{"compound": "monoclinic CoSiTe", "space_group": "P21/c", "system": "T = 300 K", "method": "ML-DFT (r2SCAN)", "median mean free path Λ of thermal energy carriers [nm]": 112}
{"compound": "Ni3Ge", "space_group": "I4/mcm", "method": "ML-DFT (r2SCAN)", "reflectivity at 450 nm [%]": 53.6}
{"compound": "MgCo2O6", "space_group": "P-31m", "method": "ML-DFT (r2SCAN)", "energy separation to the next conduction band of the same spin [eV]": 0.04}
{"compound": "orthorhombic ordered TiSn3.5Ge3.5O16", "space_group": "Immm", "method": "ML-r²SCAN+SOC", "valence-band spin-splitting strength αv [eV Å]": 0.0000}